| Compound | Symmetry | Case | Functional | Remark | (0/+) CTL above the VBM [eV] |
|---|---|---|---|---|---|
| Sr4MgCu7NO7 | P21/c | C on O's site | ML-r2SCAN with HSE06 band edges | further charges may be stable | 0.83 |
| magnesium indium oxide | Fd3̄m | In(Mg) center | ML-HSE06 | further charges may be stable | 3.61 |
| BaSrCu₂S₃ | P2₁2₁2₁ | As(S) center | ML-r2SCAN with HSE06 band edges | further charges may be stable | 0.26 |
| MgSb2O4 | P42/mbc | Sn on Mg's site | ML-r2SCAN with HSE06 band edges | further charges may be stable | 2.40 |
| YV₃O₉ | P2₁/m | vanadium self-interstitial | ML-HSE06 | further charges may be stable | 3.03 |
| zircon-type ZrSiO₄ | - | F(O) center | ML-r2SCAN with HSE06 band edges | further charges may be stable | 5.28 |
| Li₃BiO₃ | I4̄3m | Mg(Li) center | ML-r2SCAN with HSE06 band edges | further charges may be stable | 3.12 |
| AlSiSe₃ | P3̄1m | As(Se) center | ML-HSE06 | further charges may be stable | 0.71 |
| Ca₂P₂S₆ | P2₁/c | Br(S) center | ML-r2SCAN with HSE06 band edges | further charges may be stable | 2.22 |
| Ca₃VN₃ | Cmcm | C(N) center | ML-r2SCAN with HSE06 band edges | further charges may be stable | 0.18 |
| titanium nitride bromide | Pmmn | O(N) center | ML-r2SCAN+rVV10 with HSE06 band edges | further charges may be stable | 1.16 |
| magnesium molybdate | C2/m | Hᵢ center | ML-DD-RSH-CAM | further charges may be stable | 4.69 |
| InNbF₅ | Imma | Vac(In) center | ML-HSE06 | further charges may be stable | 0.48 |
| Ga7BN8 | Cm | N vacancy | ML-HSE06 | further charges may be stable | 2.94 |
| KNaLaNbO₅ | P4/nmm | Zr(La) center | ML-HSE06 | further charges may be stable | 4.48 |
| Tl2Ge3Rh4Se4S8 | Imm2 | F on Se's site | ML-r2SCAN with HSE06 band edges | further charges may be stable | 1.16 |
| Y₄Hf₃O₁₂ | P1̄ | P(O) center | ML-HSE06 | further charges may be stable | 3.24 |
| strontium molybdate | I4₁/a | Hᵢ center | ML-HSE06 | further charges may be stable | 3.90 |
| LiNiPaSe₃ | P2₁/m | vanadium-on-Ni substitution | ML-r2SCAN with HSE06 band edges | further charges may be stable | 0.65 |
| C16H21NO2 | P21 | Co on H's site | ML-r2SCAN with HSE06 band edges | further charges may be stable | 1.59 |
| francium oxide | R3̄m | Fr(O) center | ML-HSE06 | further charges may be stable | 1.56 |
| calcium metagermanate | P2₁2₁2₁ | Oᵢ center | ML-DD-RSH-CAM | further charges may be stable | 2.89 |
| Be2VN3 | Cmc21 | Ti on V's site | ML-DD-RSH-CAM | further charges may be stable | 0.30 |
| MgCdSi₂P₄ | I4̄ | O(P) center | ML-r2SCAN with HSE06 band edges | further charges may be stable | 1.29 |
| SrZn15S16 | Pc | Zn on Sr's site | ML-HSE06 | further charges may be stable | 0.11 |
| RbYSe₂ | R3̄m | Rbᵢ center | ML-HSE06 | further charges may be stable | 2.76 |
| C6H12O2 | P-1 | Cl on O's site | ML-r2SCAN+rVV10 with HSE06 band edges | further charges may be stable | 2.70 |
| SrCaSe2 | P4/nmm | Sb on Ca's site | ML-HSE06 | further charges may be stable | 1.84 |
| ullmannite-type BiIrSe | - | Mgᵢ center | ML-DD-RSH-CAM | further charges may be stable | 1.05 |
| NaAu(IO3)4 | P1 | interstitial H | ML-HSE06 | further charges may be stable | 2.57 |
| MgCdGe₂As₄ | I4̄ | S(As) center | ML-HSE06 | further charges may be stable | 1.03 |
| InLaN₂ | Pmc2₁ | N(La) center | ML-HSE06 | further charges may be stable | 0.93 |